Estimates, from a fitted model

# ML-estimated stiffness coefficient C13 [GPa]; ML-estimated energy of formation [eV/atom]; ML-estimated room-temperature thermal conductivity [W/(cm K)]
Cu2SiS4: 48.0 -0.52 0.0187
rubidium calcium chloride: 10.6 -2.6 0.0156
Nb5GdO2: 129 -1.3 0.124
Sr11Ca2TiO15: 52 -3.1 0.0223
Li18GeTe3O19: 46.6 -2.1 0.0312
Nd2DyGa2: 38.5 -0.61 0.051
SiB2Ru5: 213 -0.34 0.141
Ge3As4: 30.8 -0.07 0.051
SrBrCl: 23.3 -2.7 0.0110